Crystal & Space group & Theory & D$_{calc}$ [g/cm^3] \\
\hline
cubic Fe$_{8}$CrTa$_{7}$Sb$_{8}$ & F$\bar{4}$3m & ML-r2SCAN & 11 \\
monoclinic Ga$_{7}$Mn$_{8}$Cs$_{7}$F$_{45}$ & P2$_{1}$/m & ML-r2SCAN+U+rVV10 & 4.5 \\